orthorhombic NiRuRh (Imm2, orthorhombic) by ML-r2SCAN meta-GGA → interband ε2 (5 eV) 4.99